Estimates for ideal, clean interfaces

Within ML-estimated r2SCAN+rVV10, the cubic Rb₂S (111)/trigonal SrSb₂O₆ (112̄0) interface is found to have an interfacial work of separation of 0.74 J/m^2. the tetragonal Sr₃Ti₂O₇ (001)/chalcopyrite CuInTe₂ (001) interface was studied in ML-estimated r2SCAN+rVV10, where its interfacial work of separation equals 0.38 J/m^2. P4/nmm LaCuOS(001) on Fm-3m CeO2(111) was studied in ML-estimated r2SCAN+rVV10, where its interfacial work of separation equals 1.08 J/m^2. the orthorhombic BiInO₃ (100)/cubic Cu₃TaSe₄ (110) interface was studied in ML-estimated r2SCAN+rVV10, where its interfacial work of separation equals 0.86 J/m^2. Within ML-estimated r2SCAN+rVV10, the hexagonal Ti₂GaC (0001)/PbFCl-type BaHCl (001) interface (remark: this method failed a lab check: work of separation) is found to have an interfacial work of separation of 0.94 J/m^2. the fluorite CaF₂ (111)/hexagonal perovskite Ba₅Nb₄O₁₅ (0001) interface was studied in ML-estimated r2SCAN+rVV10, where its interfacial work of separation equals 0.43 J/m^2. Within ML-estimated r2SCAN+rVV10, Fm-3m Cu(111) on F-43m CdSe(111)A (remark: this method failed a lab check: work of separation) is found to have an interfacial work of separation of 1.03 J/m^2. Within ML-estimated r2SCAN+rVV10, the tetragonal LaOF (001)/rhombohedral BaSiF₆ (112̄0) interface is found to have an interfacial work of separation of 0.96 J/m^2.